A fitted model's guesses for real and hypothetical materials:

Ti10Si3Bi2Sb in P2/m was studied in ML-DFT-r2SCAN (remark: without LO-TO splitting), where its highest zone-center phonon frequency equals 415 cm⁻¹.

Within ML-DFT-r2SCAN, V_Pt^{0} in Rh-Pt-Cu compound Rh2Pt6Cu in C2/m (Pt-rich) is found to have a formation energy of 1.13 eV.

cubic Mg2Sn(111)/trigonal ZrSe2(0001) was studied in ML-r2SCAN+rVV10 (remark: this method failed a lab check), where its work of separation equals 0.65 J/m².

Within ML-DFT-r2SCAN, La3NbInN2 (lanthanum niobium indium nitride) in P21 is found to have a bulk modulus of 80 GPa.

C4H10N2O10Zn in C2/c was studied in ML-DFT-r2SCAN, where its static dielectric constant equals 4.77.

MnGaO3 in Ibca was studied in ML-r2SCANh (remark: without LO-TO splitting), where its highest zone-center phonon frequency equals 737 cm⁻¹.

Within ML-r2SCAN+rVV10, the interface between Pd(111) and VSi-terminated V3Si(001) (remark: this method failed a lab check) is found to have a work of separation of 4.84 J/m².

TbRhSi (terbium rhodium silicide) in P-62m was studied in ML-DFT-r2SCAN, where its resistivity at 300 K equals 46.3 μΩ cm.

the Sr-La-Zr-Pd compound Sr3LaZr4Pd4 in P63mc was studied in ML-DFT-r2SCAN, where its formation energy equals -0.40 eV per atom.

the GaAs/Al0.25Ga0.75As0.5625Sb0.4375 heterojunction grown on ZnSe(001) was studied in ML-HSE06 with spin–orbit coupling (remark: this method failed a lab check), where its hole barrier from the first layer into the second equals -0.49 eV.

the Ge3Se4 (01-11) surface in P3 (from the bulk band edges) was studied in ML-DFT-HSE06, where its ionization potential equals 5.51 eV.

Li_Cd in cadmium indium sulfide in I-4 was studied in ML-DFT-HSE06 (remark: further charges may be stable), where its transition level above valence band (0/-1) equals 0.42 eV.

cubic AlSb(110)/monoclinic AlNbO4(001) was studied in ML-r2SCAN+rVV10 with HSE06 band edges, where its valence offset (film less substrate) equals 4.14 eV.

the Ca-La-Cu compound Ca2LaCu6 in Imma was studied in ML-DFT-r2SCAN, where its formation energy equals -0.09 eV per atom.

Within ML-DFT-r2SCAN, the interface between crystalline PtRu and HfO2, with 2 O/nm² at the interface (remark: a learned potential made the glass; this method failed a lab check) is found to have an effective work function of 5.25 eV.

TiAl(101) on SrF2(110) (fluorite structure) was studied in ML-r2SCAN+rVV10 with HSE06 band edges, where its electron barrier equals 2.55 eV.